Machine-learning estimates, not calculations

4H-silicon carbide (P6$_{3}$mc), complex of substitutional Ru on the Si site and a N interstitial defect | ML-hybrid DFT (HSE06) (remark: shallow levels aren't counted) | ε(2+/+) − E$_{v}$: 0.1 eV
HfO2 (Pca21), W on Hf's site next to interstitial Ni | ML-predicted hybrid DFT (HSE06) (remark: shallow levels aren't counted) | E$_{c}$ − ε(5-/6-): 0.28 eV
alpha-Al2O3 (R-3c), Cl on O's site next to Sn on Al's site | ML-estimated hybrid DFT (HSE06) (remark: shallow levels aren't counted) | ε(0/2-) − E$_{v}$: 7.75 eV
monoclinic zirconium dioxide (P2$_{1}$/c), vanadium diffusing interstitially, monoclinic, charge state +2 | ML-predicted DFT (r2SCAN) | migration barrier: 2.77 eV
wurtzite gallium(III) nitride (P6$_{3}$mc), complex of substitutional F on the N site and a Ga interstitial | ML-estimated hybrid DFT (HSE06) (remark: shallow levels aren't counted) | ε(+/0) − E$_{v}$: 3.02 eV